Estimated by a model fitted to DFT

Q: What does surrogate HSE06 give for the B–H complex (BSi–HSi) in β-carborundum?
A: The association energy (p-type limit, E_F = E_v, positive means attraction) is 0.98 eV.